Estimated by a model fitted to DFT

sodium(110)/zinc fluoride (110) interface by surrogate r2SCAN+rVV10 (remark: this method failed a lab check: a work of adhesion's change between two substrates) → work of separation 1.5 J/m²
scandium digermanide (001) [Cmcm]/samarium oxysulfide (01-11) [P-3m1] by surrogate r2SCAN+rVV10 (remark: this method failed a lab check: work of separation) → work of separation 1.18 J/m²
barium magnesium niobate (0001) [P-3m1]/SnSb2Te4(0001) [R-3m] by surrogate r2SCAN+rVV10 → work of separation 0.42 J/m²
Ta5Ge3(110) [I4/mcm]/lead(100) [Fm-3m] by surrogate r2SCAN+rVV10 → work of separation 2.1 J/m²
MgAg(100) [Pm-3m]/barium metasilicate (001) [P2_12_12_1] by surrogate r2SCAN+rVV10 (remark: this method failed a lab check: work of separation) → work of separation 0.76 J/m²
MnPd(110) [P4/mmm]/yttrium phosphate (100) [I4_1/amd] by surrogate r2SCAN+rVV10 (remark: this method failed a lab check: work of separation) → work of separation 0.79 J/m²
aluminum arsenide (100) [F-43m]/AgIn5Se8(001) [P-42m] by surrogate r2SCAN+rVV10 → work of separation 1.27 J/m²
iron platinum (001) [P4/mmm]/zinc oxide (10-10) [P6_3mc] by surrogate r2SCAN+rVV10 (remark: this method failed a lab check: work of separation) → work of separation 1.96 J/m²
P4/mmm TiAlN2(001) [rock salt (100)] on Cmcm NiB(111) by surrogate r2SCAN+rVV10 → work of separation 2.55 J/m²
PrMg2(110) [Fd-3m]/copper germanium sulfide (010) [Cc] by surrogate r2SCAN+rVV10 (remark: this method failed a lab check: work of separation) → work of separation 2.26 J/m²
V3Ge(110) [Pm-3n]/BaAu2O4(112) [I4_1/a] by surrogate r2SCAN+rVV10 (remark: this method failed a lab check: work of separation) → work of separation 6.15 J/m²
TmAu(110) [Pm-3m]/tantalum(110) [Im-3m] by surrogate r2SCAN+rVV10 → work of separation 3.27 J/m²
molybdenum mononitride (10-10) [P6_3mc]/LaRh(010) [Cmcm] by surrogate r2SCAN+rVV10 → work of separation 2.48 J/m²
CuAl(10-1) [C2/m]/Bi2OS2(001) [P4/nmm] by surrogate r2SCAN+rVV10 (remark: this method failed a lab check: work of separation) → work of separation 0.97 J/m²
manganese phosphorus trisulfide (001) [C2/m]/tin diselenide (0001) [P-3m1] by surrogate r2SCAN+rVV10 → work of separation 0.23 J/m²
I4/mmm Ba2ZnN2(101) on Fm-3m Na2S(111) by surrogate r2SCAN+rVV10 → work of separation 0.63 J/m²
LiGa(111) [Fd-3m]/TiTc(100) [Pm-3m] by surrogate r2SCAN+rVV10 → work of separation 2.52 J/m²
Nb3Si(100) [P4_2/n]/CoPt(001) [P4/mmm] by surrogate r2SCAN+rVV10 → work of separation 4.72 J/m²
Fm-3m Li2Se(111) on C2/c SrGa4O7(110) by surrogate r2SCAN+rVV10 → work of separation 1.14 J/m²
Pm-3m Ti3InN(100) on I4/mcm Ta2Si(101) by surrogate r2SCAN+rVV10 → work of separation 3.8 J/m²
TiRe(111) [Pm-3m]/palladium(110) [Fm-3m] by surrogate r2SCAN+rVV10 → work of separation 5.5 J/m²
C2/m Nb6C5(11-1) on Pnma SnSe(100) by surrogate r2SCAN+rVV10 (remark: this method failed a lab check: work of separation) → work of separation 1.77 J/m²
YPd3(110) [Pm-3m]/pentatungsten trisilicide (100) [I4/mcm] by surrogate r2SCAN+rVV10 → work of separation 3.27 J/m²
Ti6Ge5(110) [Ibam]/LaPb3(100) [Pm-3m] by surrogate r2SCAN+rVV10 → work of separation 1.82 J/m²
zinc(0001)/hafnium nitride (110) interface by surrogate r2SCAN+rVV10 (remark: this method has passed no lab check, and failed one on pairs that react) → work of separation 2.35 J/m²
zirconium pentatelluride (010) [Cmcm]/Co2FeSi(111) [Fm-3m] by surrogate r2SCAN+rVV10 → work of separation 1.82 J/m²
trinickel diselenide (11-20) [R32]/tungsten mononitride (10-12) [P-6m2] by surrogate r2SCAN+rVV10 → work of separation 4.08 J/m²
gadolinium antimonide (100) [Fm-3m]/Ti5Te4(110) [I4/m] by surrogate r2SCAN+rVV10 → work of separation 0.96 J/m²
lanthanum monosulfide (100) [Fm-3m]/ruthenium diantimonide (110) [Pnnm] by surrogate r2SCAN+rVV10 (remark: this method failed a lab check: work of separation) → work of separation 1.48 J/m²
gold(110) [Fm-3m]/barium hexafluorogermanate (10-10) [R-3m] by surrogate r2SCAN+rVV10 (remark: this method failed a lab check: work of separation) → work of separation 0.31 J/m²
Pm-3n W(100) on P-43m Cu3NbSe4(100) by surrogate r2SCAN+rVV10 (remark: this method failed a lab check: work of separation) → work of separation 2.27 J/m²
cobalt(0001) [P6_3/mmc]/tantalum disilicide (10-10) [P6_422] by surrogate r2SCAN+rVV10 → work of separation 4.12 J/m²